K2RbSr2AsO8 (space group I-42m) was studied in ML-r²SCAN, where its optical dielectric constant calculated with r2SCAN equals 2.76.

the interface between amorphous Zn0.5Y0.5O1.5In0.17 and 4H-SiC was studied in ML-r²SCAN with hybrid band edges (remark: a learned potential made the glass; this method failed a lab check), where its electron tunneling barrier equals -1.28 eV.

Within ML-r²SCAN+rVV10, a Fm-3m Cu(100)/Fm-3m RaF2(110) stack (remark: this method failed a lab check) is found to have an ideal work of separation of 0.48 J m⁻².

orthorhombic Ag2K4AsP (space group Amm2, #38) was studied in ML-r²SCAN+rVV10, where its G-modulus equals 12.8 GPa.

Within ML-r²SCAN+rVV10, orthorhombic AcRbSiSe4 (space group Ccc2, #37) is found to have a K0 of 25.4 GPa.

Within ML-r²SCAN, the (100) cubic NaSi6 surface (space group Pm-3m, #221) is found to have a work function of 3.70 eV.

Within ML-r²SCAN+U+rVV10, cubic Fe3Ga2TaO10 (space group I4132, #214) is found to have a predicted Eg of 2.41 eV.

Within ML-r²SCAN with HSE06 band edges, Mo2S3 in contact with β-Ga2O3(001) (remark: this method failed a lab check) is found to have an Ec − EF at the interface of 0.76 eV.

Within ML-HSE06 + SOC, the In0.8125Ga0.1875As/In0.1875Al0.8125As0.3125Sb0.6875 heterojunction (substrate: InP(001)) (remark: this method failed a lab check) is found to have a band offset CBM(In0.1875Al0.8125As0.3125Sb0.6875) − CBM(In0.8125Ga0.1875As) of 1.05 eV.

amorphous Ga–Al–As–Se (12 at.% Ga, 9 at.% Al, 14 at.% As and 65 at.% Se) was studied in ML-r²SCAN+D3 (remark: a learned potential made the glass), where its ΔE_form equals -0.35 eV per atom.

Within ML-r²SCAN, a neutral fluorine vacancy in rhombohedral Ga7Mg7BaF45 (space group R-3, #148) (F-rich) is found to have a formation energy of 1.15 eV.

YRh2 in contact with AlGaN2(10-10) was studied in ML-r²SCAN with HSE06 band edges (remark: this method failed a lab check), where its Ec − EF at the interface equals 2.34 eV.